Predictions of a model fitted to DFT for known or invented materials (not first-principles results)

With ML-r2SCAN meta-GGA, we obtain for the largely disordered Tl3Mg/a-ZrO2 interface (remark: a learned potential made the glass) a rigid work of separation of 1.04 J/m^2.